# Neural-network predictions for possibly hypothetical materials

CaPAl [Pnma, no. 62] by ML-r2SCAN -> resistivity times mean free path along best axis 138 ×10⁻¹⁶ Ω m²
Ba3Au3Zn8 [Immm] by ML-r2SCAN -> resistivity times mean free path along best axis 15.6 ×10⁻¹⁶ Ω m²
Y6CSe2 [P21/c, no. 14] by ML-r²SCAN+rVV10 -> resistivity times mean free path along best axis 36.4 ×10⁻¹⁶ Ω m²
CrZrSe4 [P2/m] by ML-r²SCAN+rVV10 -> resistivity times mean free path along best axis 20.6 ×10⁻¹⁶ Ω m²
Ru4PdAl5 [P4/mmm, no. 123] by ML-r2SCAN -> resistivity times mean free path along best axis 7.3 ×10⁻¹⁶ Ω m²
Hf3Ta2AuAl3 [P-62m, no. 189] by ML-r2SCAN -> resistivity times mean free path along best axis 11.8 ×10⁻¹⁶ Ω m²
Ba5PtN [C2/c, no. 15] by ML-r2SCAN -> resistivity times mean free path along best axis 58.1 ×10⁻¹⁶ Ω m²
La3Ni2Au4 [Cm, no. 8] by ML-r2SCAN -> resistivity times mean free path along best axis 15.2 ×10⁻¹⁶ Ω m²
Mg3Ag2Au [P-3m1, no. 164] by ML-r²SCAN+rVV10 -> resistivity times mean free path along best axis 10.3 ×10⁻¹⁶ Ω m²
Mg3AgGa2 [P4/mmm, no. 123] by ML-r2SCAN -> resistivity times mean free path along best axis 8.6 ×10⁻¹⁶ Ω m²
Sc2WAl3 [I41/amd, no. 141] by ML-r2SCAN -> resistivity times mean free path along best axis 18.7 ×10⁻¹⁶ Ω m²
Co4ZnSi3 [R3, no. 146] by ML-r2SCAN -> resistivity times mean free path along best axis 48.0 ×10⁻¹⁶ Ω m²